Approximate values: calculated results with some random noise added.

The approximate DFT (r2SCAN) number for the upper bound on the migration barrier (within the (0 1 0) plane) of vacancy-mediated Mg diffusion on the Hf sublattice in hafnia (Pca2_1, polar orthorhombic, q=-6) (remark: The guest and the vacancy have formal charges of one sign, so they may repel, and be kept together only by the definition) is about 2.56 eV.
For the migration barrier (along [0 0 1]) of migration of the Mo interstitial in germania (P4_2/mnm, rutile, q=+2, unpaired electrons: 2), approximate DFT (r2SCAN) yields 1.16 eV.
Next is Sb in place of As or P at the interface of In0.5Ga0.5P on GaAs(001) (0.78×10¹⁴ per cm²), where approximate DFT (r2SCAN) puts the segregation energy (from the interior of GaAs) at 0.01 eV.
For a Li–C defect pair (Li(i)–C(O)) in monoclinic hafnia (P2_1/c), we find the approximate hybrid DFT (HSE06) metastable transition level below conduction band (+2/+1) to be 2.97 eV.
If approximate r2SCAN+rVV10 with HSE06 band edges is used for the half-Heusler TaRuSb(110)/rhombohedral Ba2BiSbO6(10-14) heterojunction, the resulting conduction offset (film less substrate) is -0.07 eV.
Evaluating the binding energy (positive if they attract) (between neutral defects) for a vacancy–P defect pair (V(C)–P(C)) in 4H-silicon carbide with approximate hybrid DFT (HSE06) gives about 2.48 eV.
